Surrogate-model predictions

[ML-estimated r2SCAN meta-GGA] Al2O3 (R-3c), Y migration by the interstitial mechanism, corundum, charge +3: migration barrier = 3.82 eV